Surrogate-model predictions

{"compound": "silicon (Si)", "system": "Va_Si–Ag_Si", "method": "ML-estimated HSE06 hybrid DFT", "E_bind (Fermi energy at mid-gap, > 0 is attractive) [eV]": 3.18}
{"compound": "diamond (carbon)", "system": "O_i–Mg_C", "method": "ML-estimated HSE06 hybrid DFT", "E_bind ((Mg_C–O_i)′ from Mg_C′ + O_i^{×}, > 0 is attractive) [eV]": 2.94}
{"compound": "polar orthorhombic hafnia", "space_group": "Pca2_1", "system": "Ti_Hf–Re_Hf", "method": "surrogate HSE06 hybrid DFT", "remark": "shallow levels aren't counted", "charge-state transition level (0/−) referenced to the VBM [eV]": 4.02}
{"compound": "HZO (HfZrO4)", "space_group": "Pc", "system": "Va_Hf–Sr_Zr, modeled as an ordered alloy", "method": "estimated HSE06 hybrid DFT", "E_bind (Fermi level at the host's own trapped hole's level, > 0 is attractive) [eV]": 1.3}
{"compound": "α-aluminum oxide", "space_group": "R-3c", "system": "Si_Al–Cu_Al", "method": "ML-estimated HSE06 hybrid DFT", "E_bind ((Cu_Al–Si_Al)^{•} from Cu_Al^{×} + Si_Al^{•}, > 0 is attractive) [eV]": 0.37}
{"compound": "β-silicon carbide", "system": "H_i–S_Si", "method": "estimated HSE06 hybrid DFT", "E_bind ((S_Si–H_i)^{×} from S_Si^{•} + H_i′, > 0 is attractive) [eV]": 1.19}
{"compound": "InGaZnO4", "space_group": "P2/m", "system": "La on In's site next to P on In's site, an ordered alloy", "method": "ML-HSE06 hybrid DFT", "E_bind (neutral defects, > 0 is attractive) [eV]": 0.42}
{"compound": "cuprite copper(I) oxide", "system": "Va_O–W_Cu", "method": "ML-predicted HSE06 hybrid DFT", "E_bind ((W_Cu–Va_O)^{×} from W_Cu^{×} + Va_O^{×}, > 0 is attractive) [eV]": 0.26}
{"compound": "Si2N2O", "space_group": "Cmc21", "system": "Mn migration by the interstitial mechanism, orthorhombic, charge +1", "method": "estimated r2SCAN meta-GGA", "migration barrier [eV]": 0.37}
{"compound": "magnesia (MgO)", "system": "H_i–Hf_Mg", "method": "surrogate HSE06 hybrid DFT", "E_bind ((Hf_Mg–H_i)′ from Hf_Mg^{×} + H_i′, > 0 is attractive) [eV]": 0.78}
{"compound": "cubic yttria", "space_group": "Ia-3", "system": "Y_i–Ni_i", "method": "estimated HSE06 hybrid DFT", "E_bind ((Ni_i–Y_i)′ from Ni_i′ + Y_i^{×}, > 0 is attractive) [eV]": 1.03}
{"compound": "indium(III) phosphide (InP)", "system": "Li_i–In_i", "method": "surrogate HSE06 hybrid DFT", "remark": "shallow levels aren't counted", "charge-state transition level (4+/2+) under the CBM [eV]": 1.1}
{"compound": "beta-gallium(III) oxide", "space_group": "C2/m", "system": "C_i–C_O", "method": "surrogate HSE06 hybrid DFT", "E_bind (neutral defects, > 0 is attractive) [eV]": 2.53}
{"compound": "monoclinic zirconium dioxide", "system": "vacancy-assisted diffusion of substitutional C on O sites, q = +2", "method": "ML-predicted r2SCAN meta-GGA", "migration barrier [eV]": 2.24}
{"compound": "gallium(III) arsenide (GaAs)", "system": "Va_As–Zr_Ga", "method": "ML-HSE06 hybrid DFT", "remark": "shallow levels aren't counted", "charge-state transition level (0/−) referenced to the VBM [eV]": 1.08}
{"compound": "boron nitride (BN)", "space_group": "F-43m", "system": "K_i–Va_B", "method": "surrogate HSE06 hybrid DFT", "remark": "shallow levels aren't counted", "charge-state transition level (0/−) referenced to the VBM [eV]": 2.1}
{"compound": "cubic Sc2O3", "space_group": "Ia-3", "system": "B on Sc's site next to Sn on Sc's site", "method": "surrogate HSE06 hybrid DFT", "remark": "shallow levels aren't counted", "charge-state transition level (2−/3−) referenced to the VBM [eV]": 5.51}
{"compound": "cubic cerium dioxide", "system": "Si_Ce–Cl_O", "method": "ML-HSE06 hybrid DFT", "remark": "shallow levels aren't counted", "charge-state transition level (4+/3+) referenced to the VBM [eV]": 0.39}
{"compound": "bromellite (beryllia)", "system": "Lu_Be–Ba_Be", "method": "ML-estimated HSE06 hybrid DFT", "remark": "shallow levels aren't counted", "charge-state transition level (2+/+) referenced to the VBM [eV]": 1.01}
{"compound": "2H-tungsten diselenide", "space_group": "P6_3/mmc", "system": "N_Se–Mg_W", "method": "surrogate HSE06 hybrid DFT", "remark": "shallow levels aren't counted", "charge-state transition level (2−/3−) referenced to the VBM [eV]": 1.19}
{"compound": "bixbyite indium(III) oxide", "system": "P_O–Ca_In", "method": "estimated HSE06 hybrid DFT", "E_bind ((Ca_In–P_O)^{••} from Ca_In′ + P_O^{•••}, > 0 is attractive) [eV]": 1.76}
{"compound": "elemental silver (Ag)", "system": "vacancy-assisted diffusion of substitutional Zr on Ag sites", "method": "estimated r2SCAN meta-GGA", "migration barrier [eV]": 0.71}
{"compound": "gallium antimonide (GaSb)", "system": "W interstitial migration, q = 0", "method": "surrogate r2SCAN meta-GGA", "migration barrier [eV]": 1}
{"compound": "alpha-quartz silicon dioxide", "system": "Y_Si–Hf_Si", "method": "ML-estimated HSE06 hybrid DFT", "remark": "shallow levels aren't counted", "charge-state transition level (0/−) referenced to the VBM [eV]": 2.44}
{"compound": "gallium(III) nitride (GaN)", "system": "Re_Ga–C_N", "method": "ML-predicted HSE06 hybrid DFT", "E_bind (neutral defects, > 0 is attractive) [eV]": 2.78}
{"compound": "zinc(II) selenide (ZnSe)", "system": "W_Zn–Si_Zn", "method": "surrogate HSE06 hybrid DFT", "remark": "shallow levels aren't counted", "charge-state transition level (+/0) referenced to the VBM [eV]": 2.12}
{"compound": "zinc-blende CdTe", "space_group": "F-43m", "system": "Ga on Cd's site next to Y on Cd's site", "method": "ML-estimated HSE06 hybrid DFT", "E_bind (Fermi energy at the conduction band edge, > 0 is attractive) [eV]": -0.2}
{"compound": "hexagonal lanthana", "space_group": "P-3m1", "system": "Ni_i–Zn_La", "method": "ML-estimated HSE06 hybrid DFT", "remark": "shallow levels aren't counted", "charge-state transition level (−/3−) referenced to the VBM [eV]": 4.72}
{"compound": "zinc(II) oxide (ZnO)", "system": "P_Zn–Hf_Zn", "method": "ML-predicted HSE06 hybrid DFT", "E_bind (neutral defects, > 0 is attractive) [eV]": -0.62}
{"compound": "orthorhombic yttrium trifluoride", "system": "Hf interstitial migration, q = +4", "method": "estimated r2SCAN meta-GGA", "migration barrier [eV]": 2.27}
{"compound": "zircon-type hafnium orthosilicate", "system": "Hf_O–B_Hf", "method": "ML-estimated HSE06 hybrid DFT", "E_bind (Fermi energy at the valence band edge, > 0 is attractive) [eV]": 3.47}
{"compound": "zinc telluride (ZnTe)", "system": "H interstitial migration, q = -1", "method": "surrogate HSE06 hybrid DFT", "migration barrier [eV]": 0.93}